Output of a DFT surrogate for known or invented materials:

ML-r2SCAN run on Pd6SiSb2 (P-1) finished: Poisson's ratio ν = 0.39
ML-r2SCAN run on TiVRe2 (Fm-3m) finished: Poisson's ratio ν = 0.31
ML-r2SCAN run on TiMo2Al2C2 (R-3m) finished: Poisson's ratio ν = 0.24
ML-r2SCAN run on Hf3Fe2Al3 (Cmcm) finished: Poisson's ratio ν = 0.28
ML-r2SCAN run on Al2Zn4Cu2Ag24B (C2/m) finished: Poisson's ratio ν = 0.38
ML-r2SCAN run on VW7 (P4/mmm) finished: Poisson's ratio ν = 0.29
ML-r2SCAN run on Ca2Si3O8 (P2_1/c) finished: Poisson's ratio ν = 0.28
ML-r2SCAN run on Ca2Nb5S3N2 (I4/mmm) finished: Poisson's ratio ν = 0.27